ML estimates for known or invented materials (not first-principles results)

According to ML-r²SCAN, the (213) surface of NaCd2GaO4 [I-42m] has a surface energy of 1.08 J/m².
At the ML-r²SCAN level, a dilute Cu dopant in fcc aluminum shows a heat of solution from its element of -0.09 eV.
According to ML-r2SCAN+rVV10, LiLuZn2S4 [R3m] has a bulk modulus of 65 GPa.
At the ML-HSE06 level, Cl on O's site in TaVO5 [P21/c] (remark: further charges may be stable) shows a transition level above valence band (+1/0) of 2.82 eV.
At the ML-r2SCAN+rVV10 level, Al2In3Bi10Te5 [P-1] shows an energy of formation of -0.12 eV per atom.
According to ML-r²SCAN, Hf2ZrTl6O9 [Pnma] has a mean electron mass of 0.46 electron masses.
According to ML-r²SCAN, CoGaAl2 [C2/m] has a plasma frequency of 3.13 eV.
At the ML-HSE06 level, C2H5SbS [P2_1/c] shows an estimated band gap of 3.23 eV.